1. Y2Mg3Cd3S9 in P3m1, no. 156: ML-DFT-r2SCAN hole eff. mass 1.3 m₀
2. Cd3Ni12PbO16 in P-1, no. 2: ML-r2SCAN, averaged at 300 K, over all directions mean hole effective mass mh* 1.7 m₀
3. RbMgBiCl6 in Amm2, no. 38: ML-r2SCAN+rVV10 hole eff. mass 6 m₀
4. Cs2LuF5 in Ccce, no. 68: ML-DFT-r2SCAN hole eff. mass 16 m₀
5. C12H19BiCl2P2 in P-1: ML-r2SCAN+rVV10 hole eff. mass 7 m₀
6. YSi2N3 in Amm2, no. 38: ML-DFT-r2SCAN hole eff. mass 0.8 m₀
7. RbInSnCl6 in P312, no. 149: ML-r2SCAN+rVV10 hole eff. mass 13 m₀
8. C6H5Cl2NaO4S in P21/c: ML-r2SCAN+rVV10 hole eff. mass 9 m₀